Ta<sub>3</sub>Ga<sub>2</sub>N [P4<sub>1</sub>32]
functional: ML-r2SCAN
reflectivity for light of wavelength 550 nm: 51.9 %

Mg<sub>4</sub>Sc<sub>3</sub>Zn<sub>22</sub>Si<sub>4</sub> [Pmc2<sub>1</sub>]
functional: ML-r2SCAN
reflectivity for light of wavelength 550 nm: 65.4 %

SrScNbIr<sub>2</sub> [I-4m2]
functional: ML-r2SCAN
reflectivity for light of wavelength 550 nm: 43.6 %

Ba<sub>3</sub>Pd<sub>3</sub>Ga [C2/m]
functional: ML-r2SCAN
reflectivity for light of wavelength 550 nm: 45.2 %

Ca2Pd5Si3 [Ibam]
functional: ML-r2SCAN
reflectivity for light of wavelength 550 nm: 61.5 %

Pr<sub>2</sub>Ni<sub>9</sub>Zn [P4/mmm]
functional: ML-r2SCAN
reflectivity for light of wavelength 550 nm: 59.7 %

Sc<sub>2</sub>Cu<sub>4</sub>SnGe<sub>3</sub> [P-4m2]
functional: ML-r2SCAN
reflectivity for light of wavelength 550 nm: 55.8 %

SrSnSb<sub>2</sub> [P4/mmm]
functional: ML-r2SCAN+rVV10
reflectivity for light of wavelength 550 nm: 73.9 %